Output of a DFT surrogate for real and hypothetical materials (not first-principles results).

Compound & Space group & System & Theory & Ionization energy [eV] \\
\hline
C$_{10}$H$_{8}$CoN$_{6}$O$_{4}$S$_{2}$ (010) & P$\bar{1}$ & from the bulk band edges & ML-HSE06 & 6.27 \\
lanthanum manganese aluminum telluride La$_{3}$MnAlTe$_{7}$ & P6$_{3}$ & (10$\bar{1}$0) slab, from the bulk band edges & ML-HSE06 & 5.16 \\